Machine-learning estimates for known or invented materials (not first-principles results)

Calculations on YbNi3 (space group R-3m) with ML-r²SCAN yield a bulk modulus K of 135 GPa.

With ML-r²SCAN, we obtain for PS (space group P6_3/mmc) a bulk modulus K of 15 GPa.

Calculations on Cu4NiIn3Te8 (space group P-4) with ML-r²SCAN yield a bulk modulus K of 53 GPa.

With ML-r²SCAN, we obtain for K2RbHN2O6 (space group Pnma) a bulk modulus K of 24 GPa.

Calculations on C10H13N3O (space group P-1) with ML-r2SCAN+rVV10 yield a bulk modulus K of 13 GPa.

With ML-r²SCAN, we obtain for Nd3Ni4V2Si2 (space group Immm) a bulk modulus K of 104 GPa.

Calculations on C8H7NO4 (space group P2_1/c) with ML-r2SCAN+rVV10 yield a bulk modulus K of 16 GPa.

With ML-r²SCAN, we obtain for VZnCd2Ga2 (space group Pm) a bulk modulus K of 75 GPa.

With ML-r²SCAN, we obtain for BiAlSiO5 (space group P2_1/c) a bulk modulus K of 99 GPa.

With ML-r2SCAN+rVV10, we obtain for MgSeCl6 (space group Pnn2) a bulk modulus K of 17 GPa.

With ML-r2SCAN+rVV10, we obtain for Sc6ON2 (space group Cmme) a bulk modulus K of 117 GPa.

Calculations on Fr2Fe3As4 (space group P4_2/m) with ML-r²SCAN yield a bulk modulus K of 29 GPa.